Estimates, from a fitted model

Columns: ML-estimated fundamental band gap [eV]; ML-estimated enthalpy of formation [eV/atom]; ML-estimated dielectric constant
S5 Sm2 Sn1: 1.55 -1.67 22.7
Cu2 Ge1 O2: 1.93 -0.96 10.1
Al1 Ge12: 0.71 -0.02 18.8
Bi1 Br1 Se2 Sr1 (I4/mmm): 0.92 -1.29 38.5
Mg0.6Mn0.4GeN2: 2.93 -0.63 9.9
S4 Sc2 Te1 (I4/m): 1.62 -1.51 15.5
I4Se: 1.20 0.03 7.6
Co1 Eu1 Se3 Tl1: 0.84 -1.01 17.4
La0.96Fe0.8V0.2O3: 1.95 -2.91 33.4
Br5.3Cl0.7Pb4Se: 2.58 -0.89 36.6
AlP0.8Sb0.2O4: 6.63 -2.88 5.0
ZnAl0.47Ga1.53O4: 4.88 -2.40 9.7
ScMg2AsO6: 5.15 -2.84 11.7
Cl1 O7 Sb5: 3.10 -1.42 16.3
K2CdGeSe3.6Te0.4: 2.24 -0.91 9.7
Li0.65Bi0.432In0.018I2: 1.84 -0.78 16.7